Learned estimates of DFT results (not calculations).

Q: What does ML-r2SCAN give for InTa₂N (P6₃/mmc)?
A: The elastic shear modulus is 90 GPa.